Task: estimate the ML-r2SCAN meta-GGA result for ordered Ba$_{0.4}$Sr$_{0.6}$GeH$_{6}$ in P-1, No. 2.
Answer: estimated band gap 3.94 eV

Q: What does ML-r2SCAN meta-GGA give for As1 Cd3 Ga1 S1 Se2 in Pmm2, No. 25?
A: The estimated band gap is 0.73 eV.